Surrogate-model predictions

Interstitial Fe next to interstitial vanadium (V, which isn't a vacancy) in wurtzite AlN (P63mc) was studied in surrogate HSE06, where its association energy (energy released on pairing) for neutral pair from neutral constituents equals 0.9 eV.

An extra Co atom between lattice sites as a nearest neighbour of an extra Cu atom between lattice sites in cubic Y2O3 (Ia-3) was studied in surrogate HSE06 (remark: shallow levels aren't counted), where its transition level above valence band (+4/+3) equals 1.48 eV.

Within estimated HSE06, Al on Ga's site next to interstitial H in zinc-blende GaSb (F-43m) is found to have a binding energy at E_F = the valence band's top of 0.1 eV.

The 1NN complex of one Ge atom in place of a host Si atom with Ta substituting for C in 4H-SiC (P63mc) was studied in ML-estimated HSE06 (remark: shallow levels aren't counted), where its (+2/+1) level measured from the valence band maximum equals 0.3 eV.

B at a site normally held by Hf and the Na interstitial on neighbouring sites in monoclinic HfO2 was studied in ML-estimated HSE06 (remark: shallow levels aren't counted), where its transition level for +1/0 relative to the VBM equals 0.8 eV.

Within estimated r2SCAN, interstitial Si, q = +4 in LiTaO3 (rhombohedral) is found to have a migration enthalpy of 2.62 eV.

Within estimated HSE06, one S atom in place of a host O atom paired with C substituting for Ti at nearest-neighbour distance in rutile TiO2 is found to have a neutral binding energy of 1.37 eV.

The Mo interstitial in the +2 charge state in zinc-blende ZnS was studied in ML-estimated r2SCAN, where its long-range migration barrier equals 1.12 eV.